# Neural-network predictions (not first-principles results)

[ML-r2SCAN meta-GGA] Y6O2NS3 in #12: elastic stiffness C44 = 90 GPa
[ML-r2SCAN+U] InVTeO6 in #15: elastic stiffness C44 = 58 GPa
[ML-r2SCAN+rVV10] LiGaGeS4 in #82: elastic stiffness C44 = 30 GPa
[ML-r2SCAN meta-GGA] Ta3FeC in #63: elastic stiffness C44 = 112 GPa
[ML-r2SCAN meta-GGA] Th7Ge6 in #62: elastic stiffness C44 = 42 GPa
[ML-r2SCAN meta-GGA] Ta3AlC in P3: elastic stiffness C44 = 114 GPa
[ML-r2SCAN meta-GGA] SrMn5Ge2 in #5: elastic stiffness C44 = 44 GPa
[ML-r2SCAN meta-GGA] GdNbO4 in #2: elastic stiffness C44 = 54 GPa